Predictions of a model fitted to DFT for materials that may not exist (not calculations).

We ran ML-DFT-HSE06 on Si6H6O2Se (P21/c, no. 14) and found that its estimated smallest valence-to-conduction band separation at the same k-point is 3.51 eV.
We ran ML-DFT-HSE06 on ordered Mg1.6Hg0.4SO (P-421m, no. 113) and found that its estimated smallest valence-to-conduction band separation at the same k-point is 2.08 eV.
We ran ML-r²SCAN+U+rVV10 on KGaUCl6 (P-31c, no. 163) and found that its estimated smallest valence-to-conduction band separation at the same k-point is 1.67 eV.
When RaThAlP3 (Cmcm, no. 63) is calculated with ML-DFT-r2SCAN, the estimated smallest valence-to-conduction band separation at the same k-point is 1.02 eV.
We ran ML-r²SCAN+rVV10 on SnH4LiN3 (P21/c, no. 14) and found that its estimated smallest valence-to-conduction band separation at the same k-point is 2.74 eV.
We ran ML-r²SCAN+rVV10 on B2H7N11 (P-1, no. 2) and found that its estimated smallest valence-to-conduction band separation at the same k-point is 4.78 eV.
We ran ML-r²SCAN+rVV10 on C12H9Cl2NO2S (P-1, no. 2) and found that its estimated smallest valence-to-conduction band separation at the same k-point is 3.60 eV.
When Pb15NiS48 (P1, no. 1) is calculated with ML-DFT-HSE06, the estimated smallest valence-to-conduction band separation at the same k-point is 1.14 eV.
When CuB2O3(OH) (Pmn21, no. 31) is calculated with ML-DFT-HSE06, the estimated smallest valence-to-conduction band separation at the same k-point is 4.05 eV.
When FrRb2TaPo4 (I-42m, no. 121) is calculated with ML-DFT-HSE06, the estimated smallest valence-to-conduction band separation at the same k-point is 1.72 eV.
When C5H10Br2O2 (P21/c, no. 14) is calculated with ML-DFT-HSE06, the estimated smallest valence-to-conduction band separation at the same k-point is 5.88 eV.
When Pr2Zr2Se7 (I-4m2) is calculated with ML-DFT-r2SCAN (remark: 4f levels left out), the estimated smallest valence-to-conduction band separation at the same k-point is 0.56 eV.
We ran ML-DFT-HSE06 on Li2WO3(SeO3) (P213, no. 198) and found that its estimated smallest valence-to-conduction band separation at the same k-point is 5.43 eV.
We ran ML-DFT-HSE06 on P12H8Br2GeS2 (C2/c, no. 15) and found that its estimated smallest valence-to-conduction band separation at the same k-point is 3.02 eV.
When Mg2Np5Pb3I18Cl12 (Pmna) is calculated with ML-r²SCAN+U+rVV10, the estimated smallest valence-to-conduction band separation at the same k-point is 0.39 eV.
We ran ML-r²SCAN+rVV10 on AlRhS3 (R-3, no. 148) and found that its estimated smallest valence-to-conduction band separation at the same k-point is 1.41 eV.
When Cs2PbF4 (Pbam) is calculated with ML-DFT-r2SCAN, the estimated smallest valence-to-conduction band separation at the same k-point is 4.39 eV.
When C3H7NaAsO7 (P212121, no. 19) is calculated with ML-r²SCAN+U+rVV10, the estimated smallest valence-to-conduction band separation at the same k-point is 5.15 eV.
We ran ML-DFT-HSE06 on ordered Ba0.5Ca0.5Te2.5Se1.5 (P1, no. 1) and found that its estimated smallest valence-to-conduction band separation at the same k-point is 0.75 eV.
When CsYZnCl6 (Pnma, no. 62) is calculated with ML-PBE0, the estimated smallest valence-to-conduction band separation at the same k-point is 6.92 eV.
We ran ML-r²SCAN+rVV10 on C28H28Ru2N4O10Zn (P-1, no. 2) and found that its estimated smallest valence-to-conduction band separation at the same k-point is 1.93 eV.
When Sr2Mg(PO4)2 (P-1, no. 2) is calculated with ML-DFT-r2SCAN, the estimated smallest valence-to-conduction band separation at the same k-point is 5.79 eV.
When ordered Hg0.5Mg0.5FeTiP3O12 (R3, no. 146) is calculated with ML-r²SCAN+U, the estimated smallest valence-to-conduction band separation at the same k-point is 2.69 eV.
We ran ML-DFT-HSE06 on YbLu3AlSiO9 (P21/c, no. 14) and found that its estimated smallest valence-to-conduction band separation at the same k-point is 1.78 eV.
When CsBiCuCl5 (C2/m, no. 12) is calculated with ML-r²SCAN+rVV10, the estimated smallest valence-to-conduction band separation at the same k-point is 1.67 eV.
When Ba2Sn2GeS9 (I-4, no. 82) is calculated with ML-DFT-HSE06, the estimated smallest valence-to-conduction band separation at the same k-point is 2.68 eV.
We ran ML-DFT-HSE06 on Tl2CaPaS4 (P63/mmc, no. 194) and found that its estimated smallest valence-to-conduction band separation at the same k-point is 2.01 eV.
We ran ML-r²SCAN+U on ordered V2In0.5Ga0.5FeO8 (P-1, no. 2) and found that its estimated smallest valence-to-conduction band separation at the same k-point is 2.62 eV.
We ran ML-DFT-HSE06 on Ba2Zr3H12O16 (Cmcm, no. 63) and found that its estimated smallest valence-to-conduction band separation at the same k-point is 5.99 eV.
We ran ML-DFT-HSE06 on K3Rb2Be2Zn3P5 (R3m, no. 160) and found that its estimated smallest valence-to-conduction band separation at the same k-point is 1.87 eV.
We ran ML-DFT-HSE06 on RbYMgTe3 (Cmcm, no. 63) and found that its estimated smallest valence-to-conduction band separation at the same k-point is 2.49 eV.
We ran ML-r²SCAN+U on Lu2NiO4 (Cccm, no. 66) and found that its estimated smallest valence-to-conduction band separation at the same k-point is 2.86 eV.